ML-RPBE predicts that HfO₂(210) surface (Pbca, No. 61) has an Ead of N using RPBE of 2.39 eV.
ML-DFT-r2SCAN gives Zn₂NiIr₃(132) surface (Cmmm, No. 65) a ΔE_O* (r2SCAN) of 0.09 eV.
ML-RPBE predicts that SrPdSn(101) surface (Pnma, No. 62) has an Ead of H using RPBE of -0.22 eV.
ML-DFT-r2SCAN predicts that LaPt₄Sn₁₂(211) surface (Im3̄, No. 204) has a ΔE_H* (r2SCAN) of -0.12 eV.